Estimated by a model fitted to DFT

{"formula": "Na(110) on ReB2(10−10) (rhenium diboride structure)", "xc": "surrogate r²SCAN+rVV10", "remark": "this method has passed no lab check, and failed one on pairs that react", "ideal work of separation [J/m²]": 1.99}
{"formula": "hexagonal Zr5Ge3 (10-10)/tetragonal Mo2B (001) junction", "xc": "surrogate r²SCAN+rVV10", "ideal work of separation [J/m²]": 4.38}
{"formula": "tetragonal CdZnTe2 (001) [zincblende (100)]/cubic GaSb (110) junction", "xc": "surrogate r²SCAN+rVV10", "ideal work of separation [J/m²]": 0.33}
{"formula": "cubic Cu2O (111)/rhombohedral Ba3Nb2O8 (0001) junction", "xc": "surrogate r²SCAN+rVV10", "ideal work of separation [J/m²]": 0.64}
{"formula": "orthorhombic ZrSi (111)/hexagonal HfB2 (10-11) junction", "xc": "surrogate r²SCAN+rVV10", "ideal work of separation [J/m²]": 3.35}
{"formula": "CuAu (101)/Na2O (110) (antifluorite type) interface", "xc": "surrogate r²SCAN+rVV10", "remark": "this method failed a lab check: a work of adhesion's change between two substrates", "ideal work of separation [J/m²]": 1.01}
{"formula": "P4/nmm PaAs2(001) on P21/m HfS3(001)", "xc": "surrogate r²SCAN+rVV10", "remark": "this method failed a lab check: work of separation", "ideal work of separation [J/m²]": 0.35}
{"formula": "P4/mmm PdHg(111) on P21/m MoTe2(001)", "xc": "surrogate r²SCAN+rVV10", "ideal work of separation [J/m²]": 1.03}
{"formula": "cubic ScAl3 (100)/cubic NbIr3 (111) junction", "xc": "surrogate r²SCAN+rVV10", "ideal work of separation [J/m²]": 4.63}
{"formula": "cubic SrHg (111)/cubic LaRu2 (111) junction", "xc": "surrogate r²SCAN+rVV10", "ideal work of separation [J/m²]": 2.02}
{"formula": "cubic Co2MnAl (100)/tetragonal LaSF (101) junction", "xc": "surrogate r²SCAN+rVV10", "remark": "this method failed a lab check: work of separation", "ideal work of separation [J/m²]": 1.76}
{"formula": "tetragonal MoB (001)/orthorhombic FeB (001) junction", "xc": "surrogate r²SCAN+rVV10", "ideal work of separation [J/m²]": 3.9}
{"formula": "tetragonal TiGa3 (001)/tetragonal Mn2Au (001) junction", "xc": "surrogate r²SCAN+rVV10", "ideal work of separation [J/m²]": 2.89}
{"formula": "cubic LuMg (110)/tetragonal YB4 (001) junction", "xc": "surrogate r²SCAN+rVV10", "ideal work of separation [J/m²]": 4.41}
{"formula": "Pm-3m CoGa(111) on Fm-3m MgO(100)", "xc": "surrogate r²SCAN+rVV10", "remark": "this method failed a lab check: work of separation", "ideal work of separation [J/m²]": 0.94}
{"formula": "trigonal CaZn2As2 (10-11)/orthorhombic MgSiN2 (100) junction", "xc": "surrogate r²SCAN+rVV10", "ideal work of separation [J/m²]": 1.08}